Note: every value here is a machine-learned estimate of the named method's result; none was calculated or measured. Some random noise has been added.

Evaluating the bulk-to-interface segregation energy for Ni at an interstitial site at the plane of contact between Ga and Si(001) (remark: an idealized interface) with estimated r2SCAN gives -1.7 eV.
With the estimated r2SCAN functional, the segregation energy (minimum dopant energy over interface sites minus its energy within the semiconductor) for one Co atom in an interstitial position placed at the Lu-on-Si(001) interface (remark: an idealized interface) works out to -2.2 eV.
The dopant segregation energy (positive if the dopant prefers the semiconductor interior to every interface site) that estimated r2SCAN assigns to the W interstitial at the interface of Si(001) with an overlayer of Zn (remark: an idealized interface) is about -1.62 eV.
When interstitial Ru at the buried interface of amorphous Y0.8Al0.2O1.5-covered Si(001) (remark: an idealized interface; a learned potential made the glass) is treated with estimated r2SCAN, the minimum segregation energy (interface minus semiconductor interior, at the most favourable site) is -0.1 eV.
